Surrogate-model predictions

4H-SiC, Al on Si's site next to interstitial N by estimated HSE06 => binding energy of the complex formed via Al_Si(-1) + N_i(-1) → Al_Si–N_i(-2) -0.31 eV